Machine-learning estimates for real and hypothetical materials (not simulated directly)

Within ML-r2SCAN, Mn6Sn2GeRu3 [C2/m, monoclinic] is found to have an incompressibility of 129 GPa.
RhZrPt4Ga2 [P-6m2] was studied in ML-r2SCAN, where its incompressibility equals 207 GPa.
Within ML-r2SCAN, La4SeS2 [R-3m, rhombohedral] is found to have an incompressibility of 61 GPa.
Y5Te3Se [P6_3/mcm, hexagonal] was studied in ML-r2SCAN+rVV10, where its incompressibility equals 74 GPa.